Surrogate-model predictions

ML-r²SCAN+rVV10 predicts that cubic YRh2(100) deposited on cubic Al(100) has a work of separation of 3.9 J m⁻².
ML-r²SCAN+rVV10 predicts that tetragonal CuBS2(101) deposited on monoclinic Sc2Si2O7(110) has a work of separation of 0.6 J m⁻².